Machine-learning estimates, not calculations

According to estimated HSE06, a substitutional Hf impurity at the Si site complexed with a substitutional Se impurity at the N site (Hf_{Si}–Se_{N}) in β-silicon nitride has a pair binding energy (positive means attraction) for Hf_{Si}^{1-} + Se_{N}^{1+} ⇌ (Hf_{Si}-Se_{N})^{0} of 1.12 eV.
According to surrogate HSE06, a substitutional C impurity at the O site complexed with an interstitial Cu atom (C_{O}–Cu_{i}) in hafnon (hafnium silicate) has a pair binding energy (positive means attraction) for C_{O}^{2-} + Cu_{i}^{1-} ⇌ (C_{O}-Cu_{i})^{3-} of 0.45 eV.